Learned estimates of DFT results for materials that may not exist

Within ML-DFT-r2SCAN, PdZrO4 (#109) is found to have a longitudinal elastic wave velocity (v_l) of 7.13 km/s.